Rough figures, taken from calculations and perturbed at random.

Q: What is the approximate HSE06 binding energy (positive if they attract) (between neutral defects) for C on O's site next to Mg on Ga's site in beta-Ga2O3 (C2/m)? A: about 1.3 eV.
Estimated binding energy (positive if they attract) (between neutral defects) for Sc on Hf's site next to interstitial Cu in monoclinic HfO2 (P21/c) (approximate HSE06): about 5.32 eV.
The table lists the approximate HSE06 binding energy (positive if they attract) (between neutral defects) for a C_{As}-Hᵢ pair in c-boron arsenide as about 3.11 eV.
Result for a Li_{Zn}-V_{Zn} pair in zinc selenide (remark: Li_Zn–v_Zn can rearrange into a lower defect), approximate HSE06 level, binding energy (positive if they attract) (between neutral defects): 1.1 eV.
Estimated binding energy (positive if they attract) (between neutral defects) for a Se_{As}-Zn_{Ga} pair in gallium arsenide (approximate HSE06): about 1.88 eV.
The approximate HSE06 functional places the binding energy (positive if they attract) (between neutral defects) for a B_{Al}-O_{N} pair in aluminum nitride at 1.75 eV.
Q: What is the approximate HSE06 binding energy (positive if they attract) (between neutral defects) for interstitial H next to interstitial H in rutile SnO2 (P42/mnm)? A: about -0.11 eV.
